Learned estimates of DFT results for known or invented materials (not simulated directly):

At the ML-r2SCAN+rVV10 level, amorphous Te-As-Ge (29 at.% As and 18 at.% Ge, balance Te) (remark: a learned potential made the glass) shows a per-atom formation energy of 0.1 eV/atom. According to ML-r2SCAN, ZnO(0001) with a LaRu₂ overlayer has a specific interfacial energy of -4.5 J/m2.